Surrogate-model predictions

Crystal; Functional; Interface separation energy [J/m^2]
Pm-3m FeCo(110) on P63/mmc Cd(0001); ML-estimated r2SCAN+rVV10; 2.24